ML-r2SCAN predicts that LaRh₄Sc₃ in P4/mmm has a CIELAB lightness L* of 72.6.

ML-r2SCAN gives SrGa₂In₉ in P6/mmm a CIELAB lightness L* of 93.1.

ML-r2SCAN predicts that HfNb₃Zn₈ in P3m1 has a CIELAB lightness L* of 77.6.

ML-r2SCAN+rVV10 gives Ag2PdSbP4 in I4/mmm a CIELAB lightness L* of 79.9.

ML-r2SCAN gives Ca₂Pt₂In in C2/c a CIELAB lightness L* of 77.2.

ML-r2SCAN gives Y₃Au₃Zn in Cmcm a CIELAB lightness L* of 83.2.

ML-r2SCAN predicts that SrIrAu2 in Cmcm has a CIELAB lightness L* of 76.0.

ML-r2SCAN gives Sc₅Pt₄Li in P4/mmm a CIELAB lightness L* of 75.0.

ML-r2SCAN gives Ca₃Ag₈Ge in P3m1 a CIELAB lightness L* of 85.4.

ML-r2SCAN gives Be₂Zn₃SiIr₅ in P3̄m1 a CIELAB lightness L* of 73.7.

ML-r2SCAN predicts that Pd₇AuZn₂ in I4/mmm has a CIELAB lightness L* of 81.1.

ML-r2SCAN gives La₂ZrIn₂Ga₃Cu₁₀ in R32 a CIELAB lightness L* of 80.1.